crystal  theory  remark  result
interface of GaAs with GaSb0.5P0.5 grown on GaAs0.6875Sb0.3125(001)  ML-HSE06 + SOC  this method failed a lab check  conduction band step from GaAs to GaP0.5Sb0.5 0.50 eV
interface of Ga0.9375In0.0625As with InP0.3125As0.6875 grown on GaAs(001)  ML-HSE06 + SOC  this method failed a lab check  conduction band step from In0.0625Ga0.9375As to InAs0.6875P0.3125 -0.36 eV
Si0.625Ge0.25Sn0.125/Si0.9375Ge0.0625 on Si(001)  ML-HSE06 + SOC  this method failed a lab check  conduction band step from Si0.625Ge0.25Sn0.125 to Si0.9375Ge0.0625 -0.03 eV
In0.375Ga0.625As/In0.5Al0.5P on GaAs(001)  ML-HSE06 + SOC  this method failed a lab check  conduction band step from In0.375Ga0.625As to In0.5Al0.5P 0.47 eV
interface of AlAs0.25P0.4375Sb0.3125 with Zn0.125Cd0.25Mg0.625S grown on Ge(110)  ML-HSE06 + SOC  this method failed a lab check  conduction band step from AlAs0.25P0.4375Sb0.3125 to Zn0.125Cd0.25Mg0.625S 0.01 eV
interface of Al0.875Ga0.125P0.6875Sb0.3125 with AlP grown on AlP(001)  ML-HSE06 + SOC  this method failed a lab check  conduction band step from Al0.875Ga0.125P0.6875Sb0.3125 to AlP -0.01 eV
In0.5625Al0.4375As0.0625P0.9375/In0.3125Ga0.6875As0.125P0.875 on AlAs(110)  ML-HSE06 + SOC  this method failed a lab check  conduction band step from In0.5625Al0.4375As0.0625P0.9375 to In0.3125Ga0.6875As0.125P0.875 -0.05 eV
interface of InP0.1875As0.8125 with In0.875Al0.0625Ga0.0625As grown on InAs(001)  ML-HSE06 + SOC  this method failed a lab check  conduction band step from InAs0.8125P0.1875 to In0.875Al0.0625Ga0.0625As -0.02 eV
interface of GaP0.0625As0.9375 with Al0.5Ga0.5As0.75Sb0.25 grown on GaAs(001)  ML-HSE06 + SOC  this method failed a lab check  conduction band step from GaAs0.9375P0.0625 to Al0.5Ga0.5As0.75Sb0.25 0.26 eV
Al0.625Ga0.375As0.875P0.125/Cd0.3125Mg0.6875Se0.875Te0.125 on Ge(110)  ML-HSE06 + SOC  this method failed a lab check  conduction band step from Al0.625Ga0.375As0.875P0.125 to Cd0.3125Mg0.6875Se0.875Te0.125 -0.41 eV
interface of Ga0.25Al0.75As with GaP0.1875As0.8125 grown on InP(001)  ML-HSE06 + SOC  this method failed a lab check  conduction band step from Al0.75Ga0.25As to GaAs0.8125P0.1875 -0.36 eV
In0.5Al0.1875Ga0.3125As/In0.3125Ga0.6875P on InAs0.9375P0.0625(110)  ML-HSE06 + SOC  this method failed a lab check  conduction band step from In0.5Al0.1875Ga0.3125As to In0.3125Ga0.6875P 0.14 eV
interface of In0.875Al0.125As0.375P0.625 with Al0.0625Ga0.9375As0.5625P0.4375 grown on InP(110)  ML-HSE06 + SOC  this method failed a lab check  conduction band step from In0.875Al0.125As0.375P0.625 to Al0.0625Ga0.9375As0.5625P0.4375 -0.08 eV
interface of Ga0.625Al0.375Sb with In0.8125Al0.0625Ga0.125As0.9375Sb0.0625 grown on GaSb(001)  ML-HSE06 + SOC  this method failed a lab check  conduction band step from Al0.375Ga0.625Sb to In0.8125Al0.0625Ga0.125As0.9375Sb0.0625 -1.15 eV
interface of Ga0.125Al0.875Sb with Ga0.25In0.75Sb grown on In0.375Al0.625Sb(001)  ML-HSE06 + SOC  this method failed a lab check  conduction band step from Al0.875Ga0.125Sb to In0.75Ga0.25Sb -0.70 eV
Si0.875Sn0.125/Si0.84375Sn0.15625 on GaAs0.375P0.625(001)  ML-HSE06 + SOC  this method failed a lab check  conduction band step from Si0.875Sn0.125 to Si0.84375Sn0.15625 -0.02 eV
interface of Al0.8125Ga0.1875As0.125Sb0.875 with MgSe0.5625S0.4375 grown on GaP(001)  ML-HSE06 + SOC  this method failed a lab check  conduction band step from Al0.8125Ga0.1875As0.125Sb0.875 to MgS0.4375Se0.5625 0.34 eV
interface of GaSb with In0.625Al0.3125Ga0.0625As grown on In0.1875Al0.8125Sb(001)  ML-HSE06 + SOC  this method failed a lab check  conduction band step from GaSb to In0.625Al0.3125Ga0.0625As -0.44 eV
interface of Ga0.8125Al0.1875As with Al0.3125In0.6875P grown on GaAs(001)  ML-HSE06 + SOC  this method failed a lab check  conduction band step from Al0.1875Ga0.8125As to In0.6875Al0.3125P 0.15 eV
interface of CdTe with Cd0.75Hg0.25Te grown on CdTe(001)  ML-HSE06 + SOC  this method failed a lab check  conduction band step from CdTe to Hg0.25Cd0.75Te -0.34 eV
interface of Ga0.9375In0.0625Sb with Al0.5625In0.4375Sb grown on In0.486Ga0.514As(110)  ML-HSE06 + SOC  this method failed a lab check  conduction band step from In0.0625Ga0.9375Sb to In0.4375Al0.5625Sb 0.01 eV
interface of Ga0.5Al0.5N with In0.1875Al0.4375Ga0.375N grown on InN(10−10)  ML-HSE06 + SOC  this method failed a lab check  conduction band step from Al0.5Ga0.5N to In0.1875Al0.4375Ga0.375N -0.29 eV
interface of Ga0.75In0.25Sb with In0.25Ga0.75As0.5Sb0.5 grown on In0.125Al0.875Sb(001)  ML-HSE06 + SOC  this method failed a lab check  conduction band step from In0.25Ga0.75Sb to In0.25Ga0.75As0.5Sb0.5 -0.37 eV
interface of Ge0.96875Si0.03125 with Ge0.59375Si0.40625 grown on Si(110)  ML-HSE06 + SOC  this method failed a lab check  conduction band step from Si0.03125Ge0.96875 to Si0.40625Ge0.59375 -0.03 eV
interface of Mg0.5Cd0.5Te with ZnS grown on CdSe0.0625Te0.9375(110)  ML-HSE06 + SOC  this method failed a lab check  conduction band step from Cd0.5Mg0.5Te to ZnS -1.25 eV
interface of Al0.5Ga0.5As0.5P0.5 with ZnSe grown on GaAs(001)  ML-HSE06 + SOC  this method failed a lab check  conduction band step from Al0.5Ga0.5As0.5P0.5 to ZnSe -0.11 eV
interface of In0.4375Ga0.5625As0.4375Sb0.5625 with AlSb0.3125As0.6875 grown on InP(110)  ML-HSE06 + SOC  this method failed a lab check  conduction band step from In0.4375Ga0.5625As0.4375Sb0.5625 to AlAs0.6875Sb0.3125 0.43 eV
ZnO/In0.0625Al0.6875Ga0.25N on Al0.375Ga0.625N(0001)  ML-HSE06 + SOC  this method failed a lab check  conduction band step from ZnO to In0.0625Al0.6875Ga0.25N 1.00 eV
interface of In0.125Ga0.875As0.25Sb0.75 with In0.125Al0.875As0.3125Sb0.6875 grown on In0.75Al0.25As(001)  ML-HSE06 + SOC  this method failed a lab check  conduction band step from In0.125Ga0.875As0.25Sb0.75 to In0.125Al0.875As0.3125Sb0.6875 0.51 eV
interface of Ge0.40625Si0.59375 with Ge0.5625Si0.4375 grown on Si0.5Ge0.5(001)  ML-HSE06 + SOC  this method failed a lab check  conduction band step from Si0.59375Ge0.40625 to Si0.4375Ge0.5625 0.14 eV
interface of Ga0.625In0.375As with In0.375Al0.5625Ga0.0625As grown on GaAs(110)  ML-HSE06 + SOC  this method failed a lab check  conduction band step from In0.375Ga0.625As to In0.375Al0.5625Ga0.0625As 0.40 eV
In0.1875Al0.8125As/In0.375Ga0.625P on AlAs(110)  ML-HSE06 + SOC  this method failed a lab check  conduction band step from In0.1875Al0.8125As to In0.375Ga0.625P 0.03 eV